Learned estimates of DFT results for possibly hypothetical materials (not first-principles results):

According to ML-r²SCAN, KBe2(BO3)F2 (R32) has a lattice contribution to the static dielectric constant of 2.78. At the ML-r2SCAN and r2SCAN+rVV10 level, ScPSe₃S (#2) shows a lattice contribution to the static dielectric constant of 3.13. At the ML-r²SCAN level, RbHgScF₆ (#149) shows a lattice contribution to the static dielectric constant of 4.8. At the ML-r2SCAN and r2SCAN+rVV10 level, Ag₃SbS₄ (#31) shows a lattice contribution to the static dielectric constant of 2.34. According to ML-r²SCAN, Mg₂ZnGe₂O₇ (#156) has a lattice contribution to the static dielectric constant of 7.5. According to ML-r²SCAN, Sr5Pb2O8 (I4/mmm) has a lattice contribution to the static dielectric constant of 20.7. According to ML-r²SCAN, BaAlSiN3 (P21) has a lattice contribution to the static dielectric constant of 8.5. According to ML-r²SCAN, Ag₂MgGeS₄ (#121) has a lattice contribution to the static dielectric constant of 2.43. According to ML-r²SCAN, Cd2ZnTe3 (Imm2) has a lattice contribution to the static dielectric constant of 3.00. At the ML-r2SCAN and r2SCAN+rVV10 level, K3Ca3GaP4 (P63mc) shows a lattice contribution to the static dielectric constant of 6.1. According to ML-r2SCAN+U and HSE06, Ba₂GeSi₂O₇ (#113) has a lattice contribution to the static dielectric constant of 6.6. At the ML-r²SCAN level, Mg₃Al₂CoH₈Br₅ (#12) shows a lattice contribution to the static dielectric constant of 3.58. At the ML-r²SCAN level, RhGaO3 (Pm-3m) shows a lattice contribution to the static dielectric constant of 9.0. At the ML-r2SCAN and r2SCAN+rVV10 level, NaSrSbS₃ (#14) shows a lattice contribution to the static dielectric constant of 5.8. At the ML-r²SCAN level, KB₃O₅ (#19) shows a lattice contribution to the static dielectric constant of 2.93. According to ML-r²SCAN, Mg₃HgMoS₆ (#160) has a lattice contribution to the static dielectric constant of 3.89.